Q: What does ML-r²SCAN give for Sn5ZrTi4O15 in Cmm2, orthorhombic?
A: The ε_inf is 5.87.

Task: estimate the ML-r2SCAN+U+rVV10 and HSE06 result for Fe(N2H5)2(TeO4)2 in P-1.
Answer: ε_inf 3.18